These calculated values have been blurred a little, so none is exact.

Property: work of separation; system: hexagonal MoSe2(0001) with a cubic LaMg2(111) overlayer (remark: this method failed a lab check: work of separation); approximate r2SCAN+rVV10 value: 1.16 J/m².
Question: For a P–Ge defect pair (PC–GeC) in diamond (carbon), what is the binding energy (positive if they attract) (Fermi level at mid-gap) in approximate HSE06? Answer: about -1.7 eV.
The table lists the approximate r2SCAN free energy of segregation to grain boundaries for Ta alloyed with Ge (T = 650 K) as -1.1 eV.
Property: partition energy (inside Si0.75Ge0.25 less inside Si); system: As in place of Ge or Si at the interface of Si0.75Ge0.25 on Si(001) (1.69×10¹⁴ per cm²) (remark: the alloy is an ordered stand-in); approximate r2SCAN value: -0.16 eV.
In the approximate r2SCAN+rVV10 with HSE06 band edges description of I41/a BaAu2O4(110) on R-3 MgTiO3(0001), the valence offset (film less substrate) is about 1.8 eV.
Using approximate HSE06, we find that the binding energy (positive if they attract) (Fermi level at the host's own trapped hole's level) for a N–Hf defect pair (NO–HfIn) in bixbyite indium oxide (remark: Hf_In–N_O(+5) has rearranged away from the named sites; Hf_In–N_O(+5) may not be converged; N_O(+5) may not be converged) is about -2.3 eV.
The approximate r2SCAN+rVV10 with HSE06 band edges electron barrier from the lower sheet into the upper for 1L-AlOCl/1L-MoSi2N4 is about 2.0 eV.
Going by approximate HSE06, the binding energy (positive if they attract) (Li_Ga(+1) + Ti_Ga(+1) → Li_Ga–Ti_Ga(+2)) for a Ti–Li defect pair (TiGa–LiGa) in monoclinic gallium oxide should be 0.04 eV.
[approximate r2SCAN] The segregation energy (from the interior of Ge) for Si in place of Ge at the interface of GaAs on Ge(001) (0.78×10¹⁴ per cm²) is 0.0 eV.
If you need the binding energy (positive if they attract) (between neutral defects) for a S–C defect pair (SAs–CAs) in zinc-blende gallium arsenide, approximate HSE06 gives 1.7 eV.
Estimated transition level above valence band (+1/0) for Ga on Hf's site next to Ta on Hf's site in HfZrO4 (Pc, an ordered alloy) (approximate HSE06): about 0.58 eV.
At the approximate r2SCAN level, the upper bound on the migration barrier (in all three dimensions) for interstitial Ta (Ta_i) diffusion in bulk 2H-tungsten disulfide (net charge 0, unpaired electrons: 5) (remark: If the spin changes on the way, to 1 unpaired electrons, the barrier in r2SCAN could be as low as 1.19 eV; If the spin changes on the way, to 1 unpaired electrons, the barrier in HSE06 could be as low as 1.63 eV; If the spin changes on the way, to 3 unpaired electrons, the barrier in r2SCAN could be as low as 1.25 eV; If the spin changes on the way, to 3 unpaired electrons, the barrier in HSE06 could be as low as 1.65 eV) is about 3.38 eV.
